Machine-learning estimates, not calculations

crystal; space group; system; method; E_bind for p-type limit, EF = Ev (positive = bound) [eV]
diamond cubic silicon; #227; defect pair of a substitutional P dopant and a substitutional Co dopant; ML-DFT-HSE06; 0.13